A fitted model's guesses (not simulated directly):

compound, symmetry, case, method, result
ordered AgYTe0.5Se1.5, C2, -, ML-r2SCAN, "isotope-pure κ_ph at room temperature, averaged over directions (BTE, r2SCAN) 0.70 W m-1 K-1"
Sr2OI2, Ibam, 300 K, ML-r2SCAN+rVV10, isotopically pure lattice thermal conductivity 1.04 W m-1 K-1
SrCeP2, R-3m, 300 K, ML-r2SCAN+rVV10, isotopically pure lattice thermal conductivity 11.4 W m-1 K-1
CsYCd2Te4, C2/m, 300 K, ML-r2SCAN+rVV10, isotopically pure lattice thermal conductivity 0.77 W m-1 K-1
Fe2Rh4O9, P321, temperature: 300, ML-r2SCAN, "isotope-pure κ_ph at room temperature, averaged over directions (BTE, r2SCAN) 16.2 W m-1 K-1"
ordered SrZr0.125Ti0.875O3, I4mm, 300 K, ML-r2SCAN, isotopically pure lattice thermal conductivity 3.20 W m-1 K-1
Sr2LaAlO5, P212121, temperature: 300, ML-r2SCAN, "isotope-pure κ_ph at room temperature, averaged over directions (BTE, r2SCAN) 1.87 W m-1 K-1"
SrCoSTe, P21/c, 300 K, ML-r2SCAN, isotopically pure lattice thermal conductivity 1.56 W m-1 K-1
Bi7Sb7AsClO29, P1, 300 K, ML-r2SCAN, isotopically pure lattice thermal conductivity 1.90 W m-1 K-1
ZnSnSbP, Cc, 300 K, ML-r2SCAN+rVV10, isotopically pure lattice thermal conductivity 15.1 W m-1 K-1
Ba2AuP, R-3m, 300 K, ML-r2SCAN+rVV10, isotopically pure lattice thermal conductivity 1.47 W m-1 K-1
ordered Cs0.5Rb0.5PbAs, P3m1, temperature: 300, ML-r2SCAN+rVV10, "isotope-pure κ_ph at room temperature, averaged over directions (BTE, r2SCAN) 1.25 W m-1 K-1"
Sr2HgS3, I4/mmm, 300 K, ML-r2SCAN+rVV10, isotopically pure lattice thermal conductivity 1.91 W m-1 K-1
Ti3Sb3RhAu2, F-43m, -, ML-r2SCAN, "isotope-pure κ_ph at room temperature, averaged over directions (BTE, r2SCAN) 5.9 W m-1 K-1"
Cd2Ga2O5, Ima2, 300 K, ML-r2SCAN, isotopically pure lattice thermal conductivity 2.74 W m-1 K-1
K2Pd3S4, Fmmm, at 300 K, ML-r2SCAN, isotopically pure lattice thermal conductivity 1.80 W m-1 K-1
LaBiZnO4, P2, -, ML-r2SCAN, "isotope-pure κ_ph at room temperature, averaged over directions (BTE, r2SCAN) 2.10 W m-1 K-1"
Li2Mn4FeAlO8, Cc, 300 K, ML-r2SCAN, isotopically pure lattice thermal conductivity 7.5 W m-1 K-1
ZnMnLa2O6, R3, 300 K, ML-r2SCAN+U, isotopically pure lattice thermal conductivity 2.65 W m-1 K-1
Cs3BiO3, P21/m, 300 K, ML-r2SCAN, isotopically pure lattice thermal conductivity 0.61 W m-1 K-1
CaGa2SnP4, F222, -, ML-r2SCAN+rVV10, "isotope-pure κ_ph at room temperature, averaged over directions (BTE, r2SCAN) 3.07 W m-1 K-1"
NiSc3O6, R3, 300 K, ML-r2SCAN, isotopically pure lattice thermal conductivity 9.4 W m-1 K-1
Cd3Se2S, Cc, at 300 K, ML-r2SCAN+rVV10, isotopically pure lattice thermal conductivity 5.3 W m-1 K-1
LaInSeS2, Pnma, temperature: 300, ML-r2SCAN+rVV10, "isotope-pure κ_ph at room temperature, averaged over directions (BTE, r2SCAN) 1.70 W m-1 K-1"
CdMg3O4, Cmmm, at 300 K, ML-r2SCAN, isotopically pure lattice thermal conductivity 10.6 W m-1 K-1
BiMg2CoO6, R3, 300 K, ML-r2SCAN+U, isotopically pure lattice thermal conductivity 12.6 W m-1 K-1
MgIn2S4, I-42m, -, ML-r2SCAN+rVV10, "isotope-pure κ_ph at room temperature, averaged over directions (BTE, r2SCAN) 9.1 W m-1 K-1"
ordered BeSiAs1.5P0.5, C2, 300 K, ML-r2SCAN+rVV10, isotopically pure lattice thermal conductivity 96 W m-1 K-1
Li3TeH9C10Br2O2, Pm-3m, at 300 K, ML-r2SCAN, isotopically pure lattice thermal conductivity 1.36 W m-1 K-1
MgCu2Mo3O12, C2, 300 K, ML-r2SCAN+U, isotopically pure lattice thermal conductivity 1.52 W m-1 K-1
Ba6Te2Se3S, C2/m, 300 K, ML-r2SCAN+rVV10, isotopically pure lattice thermal conductivity 3.6 W m-1 K-1
Sr2ScSbO6, P21/c, at 300 K, ML-r2SCAN, isotopically pure lattice thermal conductivity 3.7 W m-1 K-1